Output of a DFT surrogate for possibly hypothetical materials (not simulated directly):

Calculations on Ni₃Rh₂Bi₂ [C2/m, monoclinic] with ML-r2SCAN+rVV10 yield a density of states at the Fermi level with spin-orbit coupling of 0.83 per eV per atom.

Calculations on B₁₃C₂(0001) with a LaRu₂(110) overlayer with ML-r2SCAN+rVV10 yield a contact potential difference V_CPD of -1.74 eV.

Calculations on SrAgAu₂Ca₂ [P3̄m1, trigonal] with ML-r2SCAN meta-GGA yield a quasi-static Q_LSPR (−ε_1/ε_2) at 633 nm of 0.57.

Calculations on LaCo₂Al₉ [Cmc2₁, orthorhombic] with ML-r2SCAN meta-GGA yield a cell volume per atom of 16.2 Å³ per atom.

With ML-r2SCAN meta-GGA, we obtain for Ag₂Zn₃(SeO₃)₄ [P1̄, triclinic] an elastic constant C11 of 78 GPa.

Calculations on Ga0.6875Al0.3125Sb/InAs0.25P0.75 on InP(001) with ML-HSE06 + spin-orbit coupling yield an estimated bandgap of Ga₀.₆₈₇₅Al₀.₃₁₂₅Sb of 0.87 eV.

Calculations on Cs6Sc7O14 [P-1] with ML-r2SCAN meta-GGA yield an energy of cohesion of 5.63 eV/atom.

With ML-r2SCAN meta-GGA, we obtain for CH₃O₇PrS [P4₃, tetragonal] (at 300 K) a median heat-carrier MFP of 11.3 nm.

Calculations on antisite Cd on the Mg sublattice in ordered Cd₀.₂Mg₀.₈S [I4̄m2, tetragonal] (in the growth that favours it most) with ML-r2SCAN with HSE06 band edges (remark: further charges may be stable) yield a formation energy at the VBM for charge state 0 of -0.02 eV.

Calculations on Y₂CuSi₂ [C2/m, monoclinic] with ML-r2SCAN meta-GGA yield a real part of the dielectric function at 633 nm of 5.7.

Calculations on Mg₅Zn₂Ag₁₈F₃₂ [R3̄, rhombohedral] with ML-r2SCAN meta-GGA yield an electron effective mass including polaronic renormalisation of 1.15 m₀.

Calculations on Am₃NpI₂Cl₂O₄ [P1̄, triclinic] with ML-r2SCAN shifted to the HSE06 gap yield a RI at 589 nm (along c) of 2.34.